| compound | symmetry | functional | bulk modulus [GPa] |
|---|---|---|---|
| MoInF6 | R-3 | ML-r2SCAN+U | 23.4 |
| Be2LiBO4 | Pmn21 | ML-r2SCAN meta-GGA | 187 |
| ZrHfAs2 | P-3m1 | ML-r2SCAN meta-GGA | 127 |
| Mg3SiO | P4/mbm | ML-r2SCAN+rVV10 | 87 |
| AlNi4Co | F-43m | ML-DFT-LDA | 229 |
| La2MgSnTe6 | P21/m | ML-r2SCAN+rVV10 | 44.2 |
| Sn2Mn9Cr | P4/mmm | ML-r2SCAN meta-GGA | 75 |
| Ga4AlCaP2N3O9 | P-1 | ML-r2SCAN meta-GGA | 124 |